Provenance: each value below was estimated by a machine-learned model emulating the named method, and none was calculated or measured. Some random noise has been added.

Q: What is the ML-r2SCAN segregation energy (best interface site versus semiconductor bulk, negative values favour pile-up) for B on the Si sublattice placed at the amorphous HfTiO4-on-Si(001) interface (remark: an idealized interface; a learned potential made the glass)? A: about -0.1 eV.
Question: For the Ag(111)-on-Pd2Si(10-11) (Fe2P structure) interface carrying S at 0.25 monolayer coverage (remark: this method has passed no lab check, and failed one on pairs that react), what is the relaxed work of separation (cost per unit area of detaching the film, with the impurity on the more favourable face) in ML-r2SCAN+rVV10? Answer: 1.5 J/m².
With ML-HSE06, the binding energy (drop in energy from two distant neutral defects to one neutral pair) for the Ru adatom next to O occupying one Mo site in monolayer MoTe2 is 2.33 eV.
System: Pt (fcc) on Si(111) with W at an interstitial site at the interface (remark: an idealized interface); functional: ML-r2SCAN; interfacial dopant segregation energy: about -2.7 eV.
For a system consisting of a substitutional Sn atom sitting between the ZrIr2 film and the Si(001) surface (remark: an idealized interface), the ML-r2SCAN interfacial dopant segregation energy is -0.2 eV.
With ML-r2SCAN, the segregation energy (minimum dopant energy over interface sites minus its energy within the semiconductor) for an interface between Pd5B2 (relaxed from COD 1525620) and Si(001) containing interstitial vanadium (remark: an idealized interface) is -1.98 eV.
Evaluating the dopant segregation energy for a single Co interstitial at the boundary between SiGe(001) and a film of Yb3Ge5 (AlB2 type with ordered vacancies) (remark: an idealized interface) with ML-r2SCAN gives -1.57 eV.
For a system consisting of the Cu_i defect added to the Zn3V cluster in silicon, the ML-HSE06 interstitial detachment energy (cost of moving the added interstitial far from the cluster, all species neutral) is 2.3 eV.
Estimated energy of segregation (dopant at the optimal interface site minus dopant in the semiconductor) for W at an interstitial site located at the Si(111)/HfIr3 boundary (remark: an idealized interface) (ML-r2SCAN): about -2.5 eV.
